Within ML-r²SCAN, Cr₄Mo₂IrRh₅ (Amm2, orthorhombic) is found to have a predicted band-gap energy of 0.0 eV.
CoNi on amorphous ZrO2 was studied in ML-r²SCAN (remark: a learned potential made the glass), where its unrelaxed work of adhesion equals 1.9 J/m².